Estimates for ideal, clean interfaces

estimated r2SCAN+rVV10 predicts that trigonal Cs2PtC2 (11-20) grown on α-GaGeTe (0001) has an ideal work of separation of 0.39 J m⁻².

estimated r2SCAN+rVV10 predicts that P42/n Nb3Si(100) on P63/mmc Ti2AlN(0001) has an ideal work of separation of 4.13 J m⁻².